* silver gallium diselenide (AgGaSe2) (I-42d), silver-site barium (Ba_Ag): ML-hybrid DFT (HSE06) (remark: further charges may be stable) charge-state transition level (1+/0) under the CBM 0.00 eV
* Hf4CoS2 (I4/mcm): ML-DFT (r2SCAN) Θ_CW 135 K
* hydrogen sulphide (H2S) (C2221): ML-r²SCAN+rVV10 shifted to the HSE06 gap photovoltaic efficiency limit of a 0.5 μm film from direct optical transitions 0.0 %
* CoMgAs (P4/nmm): ML-DFT (r2SCAN) ε″ (interband, 0.5 eV) 26.1
* Ag2CdSiSe2S2 (C2), cadmium-site iron (Fe_Cd): ML-r²SCAN with HSE06 band edges (remark: further charges may be stable) charge-state transition level (0/1-) under the CBM 0.03 eV
* MgBi6Br3NO20 (I4/mcm): ML-r²SCAN+SOC spin-splitting coefficient α for conduction electrons 0.0000 eV Å
* Ti6Al9Co2Ru3Pt2 (P63/mmc): ML-DFT (r2SCAN) ρ × λ (worst axis) 38.1 ×10⁻¹⁶ Ω m²
* MnNi6Sb2As2 (P-1): ML-DFT (r2SCAN) DOS(E_F) 0.472 per eV per atom